Cu2HgCaTe4 [I-42m], migration of the Cu interstitial, path: the easiest / ML-r²SCAN+rVV10 on a learned potential's paths / migration barrier E_m 0.2 eV
Ba2Si7O16 [P-4b2], migration of the Ba vacancy, ion charge: 2, path: the easiest / ML-r²SCAN on a learned potential's paths / migration barrier E_m 1.7 eV
Ca2Ir3CuGe4 [Pmc21], migration of the Cu vacancy, path: the easiest / ML-r²SCAN on a learned potential's paths / migration barrier E_m 1.3 eV
Na6Fe2O [Fm-3m], migration of the Na interstitial, path: the easiest / ML-r²SCAN on a learned potential's paths / migration barrier E_m 0.1 eV
AgSbO3 [Fd-3m], migration of the Ag vacancy, ion charge: 2, path: the easiest / ML-HSE06 on a learned potential's paths / migration barrier E_m 0.7 eV
NdSiTe [P4/nmm], Si migration by the vacancy mechanism, path: the easiest / ML-r²SCAN+rVV10 on a learned potential's paths / migration barrier E_m 1.0 eV
C18H17Cl2NO5 [P1], migration of the H vacancy, ion charge: 2, path: the easiest / ML-r²SCAN on a learned potential's paths / migration barrier E_m 0.7 eV
Pa2As2S5 [P21/m], migration of the Pa vacancy, ion charge: 2, path: the easiest / ML-r²SCAN+rVV10 on a learned potential's paths / migration barrier E_m 2.1 eV